These calculated values have been blurred a little, so none is exact.

Going by approximate DFT (r2SCAN), the upper bound on the migration barrier (in all three dimensions) for Cl_i diffusion in garnet Y3Al5O12 (singly negative) (remark: In r2SCAN a form with the displaced host atom further from the guest, or the host further rearranged, lies up to 0.7 eV below the lowest compact form) should be 1.25 eV.
The short answer is that the approximate DFT (r2SCAN) upper bound on the migration barrier (in all three dimensions) for Mn_i diffusion in θ-Al2O3 (doubly positive, unpaired electrons: 5) is 1.9 eV.
The approximate DFT (r2SCAN) data give the upper bound on the migration barrier (in all three dimensions) for Pd_i diffusion in α-quartz GeO2 (doubly positive) as about 1.65 eV.
Estimated upper bound on the migration barrier (in all three dimensions) for Ge_i diffusion in zircon-type HfSiO4 (net charge +4) (remark: r2SCAN's barrier changed by +0.46 eV from the smaller supercell to the larger, so it may not be converged in the cell's size) (approximate DFT (r2SCAN)): 2.4 eV.
In approximate DFT (r2SCAN), the upper bound on the migration barrier (in all three dimensions) associated with N migration by the interstitial mechanism in ZrO2 (P21/c, monoclinic, charge +3) is 2.2 eV.
In approximate DFT (r2SCAN), the upper bound on the migration barrier (in all three dimensions) associated with Cl_i diffusion in ordered zinc blende In0.5Ga0.5As (singly negative) (remark: The lowest form's or the saddle's largest moves, in the smaller cell and then in HSE06, add up to over 0.8 Å, so HSE06's value is less sure) is about 1.31 eV.
When Zn_i diffusion in diamond-cubic C (net charge 0) (remark: At the lowest form the closed shell isn't the lowest electronic state; In r2SCAN, at the lowest form, the triplet lies only -0.04 eV from the closed shell before it relaxes, and no path was calculated in it) is treated with approximate DFT (r2SCAN), the upper bound on the migration barrier (in all three dimensions) is 1.71 eV.
System: the S–vacancy pair moving on the O sublattice in β-Ga2O3 (net charge 0); functional: approximate DFT (r2SCAN); upper bound on the migration barrier (within the (0 0 1) plane): about 4.19 eV.
Checked the approximate DFT (r2SCAN) upper bound on the migration barrier (in all three dimensions) for Pd_i diffusion in rutile GeO2 (net charge 0) and got about 1.72 eV.
Q: What is the approximate DFT (r2SCAN) upper bound on the migration barrier (in all three dimensions) for Sn_i diffusion in rutile TiO2 (net charge +4)? A: 1.78 eV.
When Ga_i diffusion in zircon-type HfSiO4 (singly positive) is treated with approximate DFT (r2SCAN), the upper bound on the migration barrier (in all three dimensions) is 2.2 eV.
The table lists the approximate DFT (r2SCAN) upper bound on the migration barrier (in all three dimensions) for Ti_i diffusion in ordered ferroelectric Hf0.5Zr0.5O2 (doubly positive, unpaired electrons: 2) (remark: r2SCAN's barrier changed by +0.37 eV from the smaller supercell to the larger, so it may not be converged in the cell's size; If the spin changes on the way, to 0 unpaired electrons, the barrier in r2SCAN could be as low as 2.49 eV; If the spin changes on the way, to 0 unpaired electrons, the barrier in HSE06 could be as low as 2.69 eV) as about 2.86 eV.
We consider Fe_i diffusion in α-quartz GeO2 (doubly positive, unpaired electrons: 4), for which the approximate DFT (r2SCAN) upper bound on the migration barrier (in all three dimensions) is about 1.30 eV.
For reference, the approximate DFT (r2SCAN) upper bound on the migration barrier (in all three dimensions) for the Al–vacancy pair moving on the Zr sublattice in monoclinic ZrO2 (net charge -5) (remark: The guest and the vacancy have formal charges of one sign, so they may repel, and be kept together only by the definition) is about 3.15 eV.
Entry for B_i diffusion in rhombohedral LiTaO3 (triply positive): approximate DFT (r2SCAN) upper bound on the migration barrier (in all three dimensions) = about 0.99 eV.
